ML-r2SCAN gives CaPtGe$_3$ (space group I4mm, no. 107) a real part ε$_1$ of the complex permittivity for 633 nm light of 0.

ML-r2SCAN gives Au$_5$SiGe (space group P4/mmm, no. 123) a real part ε$_1$ of the complex permittivity for 633 nm light of -10.

ML-r2SCAN gives Zr2Ta4In3C3 (space group C2/c) a real part ε$_1$ of the complex permittivity for 633 nm light of 6.

ML-r2SCAN predicts that La25Ga3Ni7Au9 (space group Cmmm) has a real part ε$_1$ of the complex permittivity for 633 nm light of -6.

ML-r2SCAN predicts that NdSc$_2$Nb$_4$V$_2$Pd$_{15}$ (space group Cmc2$_1$, no. 36) has a real part ε$_1$ of the complex permittivity for 633 nm light of 2.

ML-r2SCAN gives Ca$_2$Pd$_4$AgSi$_3$ (space group P3m1, no. 156) a real part ε$_1$ of the complex permittivity for 633 nm light of -10.

ML-r2SCAN gives CoIr5 (space group P4/mmm) a real part ε$_1$ of the complex permittivity for 633 nm light of -25.

ML-r2SCAN gives Pd$_4$PtZn$_5$ (space group P4/mmm, no. 123) a real part ε$_1$ of the complex permittivity for 633 nm light of -7.

ML-r2SCAN predicts that La$_6$Co$_2$In (space group C2/m, no. 12) has a real part ε$_1$ of the complex permittivity for 633 nm light of -3.

ML-r2SCAN gives Ba2Ag3MgIn4 (space group P-4m2) a real part ε$_1$ of the complex permittivity for 633 nm light of -10.

ML-r2SCAN predicts that CaRhZnIn (space group C2/m, no. 12) has a real part ε$_1$ of the complex permittivity for 633 nm light of -7.

ML-r2SCAN predicts that Y8Cu3Ag3As3Au3 (space group F-43m) has a real part ε$_1$ of the complex permittivity for 633 nm light of 2.

ML-r2SCAN gives In$_2$CuAl (space group I4/mmm, no. 139) a real part ε$_1$ of the complex permittivity for 633 nm light of -35.

ML-r2SCAN predicts that Sc$_3$Hf$_2$TiN$_6$ (space group C2/m, no. 12) has a real part ε$_1$ of the complex permittivity for 633 nm light of -5.

ML-r2SCAN+rVV10 gives KCuPaS4 (space group P21/m) a real part ε$_1$ of the complex permittivity for 633 nm light of 7.

ML-r2SCAN predicts that CuMoB$_2$ (space group Pmc2$_1$, no. 26) has a real part ε$_1$ of the complex permittivity for 633 nm light of 5.

ML-r2SCAN predicts that Sr$_2$Pt$_4$GaB$_3$ (space group P-4m2, no. 115) has a real part ε$_1$ of the complex permittivity for 633 nm light of -5.

ML-r2SCAN gives FePd$_5$Pt$_6$ (space group Cmmm, no. 65) a real part ε$_1$ of the complex permittivity for 633 nm light of -20.

ML-r2SCAN gives BaAl (space group Pbcm) a real part ε$_1$ of the complex permittivity for 633 nm light of 0.

ML-r2SCAN gives PtAu$_2$In$_2$ (space group I4/mmm, no. 139) a real part ε$_1$ of the complex permittivity for 633 nm light of -11.

ML-r2SCAN predicts that AcTi$_2$NiIr$_4$NO$_{13}$ (space group P4/nmm, no. 129) has a real part ε$_1$ of the complex permittivity for 633 nm light of 6.

ML-r2SCAN gives Ca$_2$CuIn (space group P2$_1$/m, no. 11) a real part ε$_1$ of the complex permittivity for 633 nm light of -9.

ML-r2SCAN predicts that Si5MoAl2 (space group Pmmm) has a real part ε$_1$ of the complex permittivity for 633 nm light of 19.

ML-r2SCAN+rVV10 gives PtBi$_2$ (space group I4/mmm, no. 139) a real part ε$_1$ of the complex permittivity for 633 nm light of -2.

ML-r2SCAN gives Ca$_8$Pt$_2$Sn$_3$ (space group Cmmm, no. 65) a real part ε$_1$ of the complex permittivity for 633 nm light of -1.

ML-r2SCAN gives Ca$_2$Ag$_4$Ga$_3$Zn (space group P-4m2, no. 115) a real part ε$_1$ of the complex permittivity for 633 nm light of -16.

ML-r2SCAN+rVV10 predicts that Cu$_2$HgLuSe$_4$ (space group I-42m, no. 121) has a real part ε$_1$ of the complex permittivity for 633 nm light of 6.

ML-r2SCAN predicts that VBi$_2$Te$_4$Se$_2$ (space group C2/m, no. 12) has a real part ε$_1$ of the complex permittivity for 633 nm light of 9.

ML-r2SCAN predicts that Y$_2$CuZn$_5$ (space group Cmcm, no. 63) has a real part ε$_1$ of the complex permittivity for 633 nm light of -12.

ML-r2SCAN gives FeMnRhTl (space group F-43m, no. 216) a real part ε$_1$ of the complex permittivity for 633 nm light of 0.

ML-r2SCAN predicts that SrLa$_2$Rh$_2$ (space group C2/m, no. 12) has a real part ε$_1$ of the complex permittivity for 633 nm light of 3.

ML-r2SCAN+rVV10 predicts that La$_2$PTe (space group R3m, no. 160) has a real part ε$_1$ of the complex permittivity for 633 nm light of 8.